Estimates for ideal, clean interfaces

At the estimated r²SCAN+rVV10 level, NaCl-type TbTe (100) with a pyrite-type PdAs₂ (100) overlayer shows a work of separation W_sep of 1.46 J/m^2.